These calculated values have been blurred a little, so none is exact

monoclinic HfO2, Sn_Hf-V_O complex / approximate HSE06 / ε(-1/-2) above the valence band maximum: 5.3 eV